Machine-learning estimates, not calculations

Task: estimate the ML-HSE06 result for the nearest-neighbour pair of the V_Si defect and the Zn_Si substitutional defect in α-quartz SiO2 (remark: shallow levels aren't counted).
Answer: E_C − ε(0/-1) 5.51 eV

Task: estimate the estimated HSE06 result for the 1NN complex of the Pd_Si substitutional defect with the Si interstitial in diamond cubic Si (Fd-3m) (remark: shallow levels aren't counted).
Answer: +1/0 thermodynamic level below the CBM 0.65 eV

Q: What does estimated HSE06 give for Zr on Hf's site next to interstitial vanadium (V, which isn't a vacancy) in monoclinic HfO2 (P21/c) (remark: shallow levels aren't counted)?
A: The (+2/+1) thermodynamic transition level below the conduction band edge is 2.44 eV.

Q: What does ML-HSE06 give for Na occupying one Al site in the first coordination shell of C at a site normally held by Al in α-Al2O3 (R-3c) (remark: shallow levels aren't counted)?
A: The -1/-2 transition level relative to the CBM (downward) is 2.39 eV.